# Estimates from a network trained on simulations for materials that may not exist (not calculations)

| formula | symmetry | case | method | remark | result |
|---|---|---|---|---|---|
| NaW3O8 | Amm2 | - | ML-hybrid DFT (HSE06) | - | predicted band gap Eg 0.00 eV |
| Zr5Ge4 | #87 | (310) face | ML-r2SCAN+rVV10 | - | surface energy per unit area 1.85 J m-2 |
| CuAl2S4 | Fd-3m | - | ML-DFT (r2SCAN) | - | E_form -0.97 eV atom⁻¹ |
| ZnSnAsP | #9 | - | ML-r2SCAN+rVV10 | - | valence-band hole effective mass 0.34 m_0 |
| Ga0.9375In0.0625Sb/Ga0.125In0.875As interface, strained to InP (001) | - | - | ML-HSE06+SOC | this method failed a lab check | valence band offset Ev(In0.0625Ga0.9375Sb) − Ev(In0.875Ga0.125As) 0.77 eV |
| Y3InS6 | #36 | - | ML-DFT (r2SCAN) | - | electronic dielectric constant 6.05 |
| NiPdCu2 | #123 | (110) face | an ML model of the study of adsorption in HSE06 (starting from r2SCAN's structures) | - | DFT-HSE06 adsorption energy of atomic sulfur -1.83 eV |
| GaAl3Sb4 | P-43m | interstitial Sb, in the growth that favours it most | ML-r2SCAN+rVV10 with HSE06 band edges | further charges may be stable | energy of defect formation with the Fermi level at the gap centre 3.31 eV |
| AcTeF | #55 | substitutional S on the F site | ML-DD-RSH-CAM | further charges may be stable | acceptor ionization energy (0/-1) 0.49 eV |
| S8H4FNTe2 | #14 | - | ML-r2SCAN+rVV10 | - | effective mass of electrons 1.36 m_0 |
| LiCuAl2Se4 | #121 | (103) face, from the bulk band edges | ML-hybrid DFT (HSE06) | - | ionization potential 5.88 eV |
| C12H10Br2N2Zn | #2 | - | ML-r2SCAN+rVV10 | - | valence-band hole effective mass 5.5 m_0 |
| Ba6MgGa7 | #3 | - | ML-DFT (r2SCAN) | - | shear elastic modulus 16.4 GPa |
| crystalline Zr3HfC4 on amorphous Al2O3 | - | - | ML-DFT (r2SCAN) | a learned potential made the glass | rigid work of separation 1.55 J m-2 |
| BaBi2V2O9 | I4/mmm | - | ML-HSEsol | without LO-TO splitting | top zone-centre optical mode 931 cm^-1 |
| PtSn on top of Si(100), with interfacial Mg | - | - | ML-DFT (r2SCAN) | - | interface energy 0.35 J m-2 |
| PbMoF6 | #2 | - | ML-DFT (r2SCAN) | - | predicted band gap Eg 0.76 eV |
| RaNiTeO6 | #215 | - | ML-DFT (r2SCAN) | - | valence-band hole effective mass 5.8 m_0 |
| Si20.4Ti13.4Sc1.4O55.1N9.7 glass | - | - | an ML model of a learned potential | - | specific mass 2.97 g/cm³ |
| c-BN(110) grown on cubic Si(110) | - | - | ML-r2SCAN+rVV10 | this method failed a lab check | work of separation per unit area 1.30 J m-2 |
| Rh4PdIn5 | #123 | - | ML-DFT (r2SCAN) | - | E_form -0.52 eV atom⁻¹ |
| Sc3Nb4O12 | #1 | - | ML-DFT (r2SCAN) | - | valence-band hole effective mass 6.7 m_0 |
| Cs2CePuPb2I12 | #65 | - | ML-r2SCAN+U | - | predicted band gap Eg 1.39 eV |
| MgS | #160 | substitutional Ti on the Mg site | ML-hybrid DFT (HSE06) | further charges may be stable | acceptor ionization energy (0/-1) 4.53 eV |